ML-r2SCAN+rVV10 gives CsCuSiTe3 (space group C222_1, orthorhombic) an estimated Eg of 1.35 eV. ML-DFT (r2SCAN) predicts that IrTe2 on top of ZnS(001) has an interface energy of 0.99 J/m2. ML-DD-RSH-CAM predicts that Al-site Co in Ba3Al4O9 (space group P-1, triclinic) (remark: further charges may be stable) has a (0/+1) CTL above the VBM of 1.77 eV. ML-DFT (r2SCAN) gives MnPd3Ga (110) (space group C2/c, monoclinic) a work function φ of 4.43 eV.